Estimates from a network trained on simulations for known or invented materials (not simulated directly)

[ML-DFT (r2SCAN)] GeSiTe3 [R3]: electron band mass = 0.69 m_0
[ML-r2SCAN+U+rVV10] CaFeGe2F9 [C2/c]: electron band mass = 35 m_0